Output of a DFT surrogate (not first-principles results).

When a (111)-oriented Ca2InGe6Pd3 surface (F-43m) is calculated with ML-r²SCAN, the work function is 3.96 eV.
When the Pnma GeSe(001)/P-4m2 InGaSb2(112) [zincblende (110)] interface is calculated with ML-r²SCAN+rVV10 (remark: this method failed a lab check), the ideal work of separation is 0.38 J/m².
We ran ML-r²SCAN+rVV10 with HSE06 band edges on a film of F-43m VFeSb(110) on R-3c Ba3W2O9(01-12) and found that its band offset VBM(film) − VBM(substrate) is 3.49 eV.
We ran ML-r²SCAN+rVV10 with HSE06 band edges on Pm-3m NiAl(110) on R3c Ag3AsS3(11-20) (remark: this method failed a lab check) and found that its Schottky barrier to the conduction band is 1.13 eV.
We ran ML-r²SCAN on Li in Mo at 750 K and found that its intergranular segregation free energy is -0.57 eV.
We ran ML-r²SCAN on C16H16Np (P2_1/c) and found that its B_0 is 12.2 GPa.
We ran ML-r²SCAN+rVV10 with HSE06 band edges on a film of R-3 ZnSnF6(11-20) on P-3m1 SrZn2P2(0001) and found that its band offset VBM(film) − VBM(substrate) is -5.86 eV.
We ran ML-r²SCAN with HSE06's shift on amorphous 51.5In2O3-25.8SiO2-22.7WO3 (mol%) (remark: a learned potential made the glass; this method failed a lab check) and found that its estimated Tauc gap is 3.49 eV.
When RuAl(110) on LaGaO3(010) (orthorhombic perovskite structure) is calculated with ML-r²SCAN+rVV10 with HSE06 band edges, the Schottky barrier to the conduction band is 2.48 eV.
We ran ML-r²SCAN+rVV10 with HSE06 band edges on P63/mcm Y5Si3(10-10) on Fm-3m K2Te(110), fit 3 (remark: this method failed a lab check) and found that its Schottky barrier to the conduction band is 0.38 eV.
We ran ML-r²SCAN on Pt3W on amorphous ZrO2 (remark: a learned potential made the glass) and found that its W_sep (unrelaxed) is 1.92 J/m².
When Rh3CuGe12 (P4/mmm) is calculated with ML-r²SCAN, the plasma frequency ω_p is 4.33 eV.
We ran ML-r²SCAN with HSE06 band edges on Lu incorporated on the Hf sublattice in Hf2ON2 (P1) (under the most favorable growth conditions for the defect) (remark: further charges may be stable) and found that its defect formation energy with E_F halfway between the VBM and CBM is 1.26 eV.
We ran ML-r²SCAN+rVV10 on NiGe53 (F-43m) and found that its B_0 is 72 GPa.
When the I4_1/amd YVO4(100)/P2/c YTaO4(11-1) interface is calculated with ML-r²SCAN+rVV10 (remark: this method failed a lab check), the ideal work of separation is 1.58 J/m².
We ran ML-r²SCAN on the (10-14) surface of C12H30IKN6O6 (R-3) (from the bulk band edges) and found that its IP is 5.42 eV.
When BaBAuF8 (P2_1/c) is calculated with ML-r²SCAN, the ε_∞ is 2.36.
When amorphous 79ZrO2-13ZnO-8BaO (mol%) is calculated with ML-r²SCAN+rVV10 (remark: a learned potential made the glass), the Young modulus is 121 GPa.
We ran ML-r²SCAN on Pd3Ru/a-Al2O3 (remark: a learned potential made the glass; this method failed a lab check) and found that its effective work function of the metal on the dielectric is 4.89 eV.
We ran ML-r²SCAN on FeTiTaO6 (P1) and found that its isotopically pure average lattice thermal conductivity at 300 K (r2SCAN, BTE) is 5.8 W/m·K.
When the 1L PdSe2/TaN(110) interface is calculated with ML-r²SCAN+rVV10 with HSE06 band edges (remark: this method failed a lab check), the Schottky barrier to the conduction band is 1.19 eV.
When Ti3Rh4Cu (R-3m) is calculated with ML-r²SCAN, the B_0 is 206 GPa.
We ran ML-r²SCAN on Sr3ZrO5 (Immm) and found that its conduction-band effective mass is 0.71 m_0.
When Nb3Ga/a-HfO2 is calculated with ML-r²SCAN (remark: a learned potential made the glass), the W_sep (unrelaxed) is 2.11 J/m².